Estimated by a model fitted to DFT

{"compound": "fluorite CaF2", "system": "Sn interstitial in charge state 0", "method": "estimated r2SCAN", "kinetic barrier to long-range diffusion [eV]": 0.89}
{"compound": "tetragonal ZrO2", "system": "Al_Zr-V_Zr pair, q = -5", "method": "estimated r2SCAN", "migration energy [eV]": 2.57}
{"compound": "bcc Nb", "system": "F_i", "method": "ML-r2SCAN", "migration enthalpy [eV]": 0.93}
{"compound": "GaP", "space_group": "F-43m", "system": "N_P with a neighbouring V_P [+1], zinc-blende", "method": "ML-r2SCAN", "migration barrier [eV]": 2.75}